Properties predicted by machine learning for possibly hypothetical materials (not calculations)

- cesium molybdate in I4/mmm, V_O⁰, O-rich: ML-DFT-r2SCAN defect formation enthalpy ΔHf 3.8 eV
- SrAlF5 in P212121, neutral Al vacancy, Al-rich: ML-DFT-r2SCAN defect formation enthalpy ΔHf 16.2 eV
- GaSb₀.₅₆₂₅As₀.₄₃₇₅/GaAs₀.₃₇₅P₀.₅₆₂₅Sb₀.₀₆₂₅ heterojunction, pseudomorphic on GaAs(110): ML-HSE06 + spin-orbit coupling (remark: this method failed a lab check) CBO (GaAs₀.₃₇₅P₀.₅₆₂₅Sb₀.₀₆₂₅ − GaAs₀.₄₃₇₅Sb₀.₅₆₂₅) 0.2 eV
- amorphous Zr₀.₉₃B₀.₀₇O₁.₉₆: ML-r2SCAN with HSE06's shift (remark: a learned potential made the glass; this method failed a lab check) predicted Tauc bandgap Eg 5.1 eV